Learned estimates of DFT results for real and hypothetical materials (not simulated directly).

According to ML-r2SCAN with HSE06's shift, amorphous 68.9TiO<sub>2</sub>-11.1Y<sub>2</sub>O<sub>3</sub>-20GeO<sub>2</sub> (mol%) (remark: a learned potential made the glass; this method failed a lab check) has a predicted Tauc optical gap of 4.24 eV.
At the ML-r2SCAN+U level, RbSrCrF6 in Imma shows an effective mass (holes) of 18.5 m_e.
According to ML-r²SCAN, Fe2Ru4H in Cmmm has a shear modulus μ of 128 GPa.
At the ML-HSE06 + SOC level, Al0.1875Ga0.8125Sb/Hg0.5Cd0.25Mg0.25Se on InP(001) (remark: this method failed a lab check) shows a conduction band offset of Hg<sub>0.5</sub>Cd<sub>0.25</sub>Mg<sub>0.25</sub>Se with respect to Al<sub>0.1875</sub>Ga<sub>0.8125</sub>Sb of -1.17 eV.
At the ML-r2SCAN+rVV10 level, cubic KMnF<sub>3</sub>(100)/tetragonal BaTiO<sub>3</sub>(100) (remark: this method failed a lab check) shows a work of separation of 1.84 J/m2.
According to ML-r²SCAN, Zn and Pt on each other's sites in Pt5ZnSe in P4/mmm (charge: 0) has an E<sub>f</sub> (close antisite pair) of 1.35 eV.
According to ML-r2SCAN+rVV10 with HSE06 band edges, a tellurium dopant on a phosphorus site in SiP<sub>2</sub> (silicon diphosphide) in No. 55 (growth conditions most conducive to defect formation) (remark: further charges may be stable) has a formation energy (E<sub>F</sub> = E<sub>g</sub>/2) of 0.74 eV.
According to ML-r²SCAN, Co<sub>5</sub>Hf intermetallic in No. 65 has a ΔE<sub>f</sub> of -0.11 eV per atom.
According to ML-r2SCAN+rVV10 with HSE06 band edges, tetragonal Pb<sub>2</sub>ZrTiO<sub>6</sub>(110) [perovskite (100)] on top of orthorhombic Ta<sub>3</sub>N<sub>5</sub>(110) has a valence band offset of Pb<sub>2</sub>ZrTiO<sub>6</sub> with respect to Ta<sub>3</sub>N<sub>5</sub> of -0.98 eV.
According to ML-r2SCAN+rVV10, Ba<sub>4</sub>Al<sub>2</sub>Se<sub>2</sub>S<sub>5</sub> in No. 19 has a bulk elastic modulus of 42.2 GPa.
At the ML-r2SCAN+rVV10 level, the calcium scandium oxide Ca<sub>3</sub>Sc<sub>5</sub>O<sub>9</sub> in No. 160 shows a shear modulus μ of 96 GPa.
At the ML-r²SCAN level, MgSn(VO<sub>4</sub>)<sub>2</sub> in No. 166 shows an effective mass (holes) of 2.61 m_e.